Rough figures, taken from calculations and perturbed at random.

Based on approximate HSE06 hybrid DFT, the metastable transition level ε(−3/−2) measured from the VBM for a calcium substitutional on zirconium paired with a carbon substitutional on oxygen in monoclinic ZrO2 is estimated at 4.17 eV.
Result for a strontium substitutional on hafnium paired with a nitrogen substitutional on oxygen in HfO2 (Pca21, orthorhombic) (remark: the host may rearrange around N_O–Sr_Hf(+5); N_O–Sr_Hf(+5) may not be converged), approximate r2SCAN meta-GGA level, metastable transition level ε(+4/+5) measured from the VBM: about 0.70 eV.
Modelling F on O's site next to La on Zr's site in HfZrO4 (Pc, an ordered alloy) (remark: F_O–La_Zr(-2) has rearranged away from the named sites; the host may rearrange around F_O–La_Zr(-2)) with approximate HSE06 hybrid DFT, one finds that the metastable transition level ε(−2/−1) measured from the VBM is about 5.2 eV.
The approximate HSE06 hybrid DFT value of the metastable transition level ε(−2/−1) measured from the VBM for a carbon substitutional on oxygen paired with an aluminum substitutional on hafnium in ordered Hf0.5Zr0.5O2 (Pc, monoclinic, ordered alloy phase) is 3.38 eV.
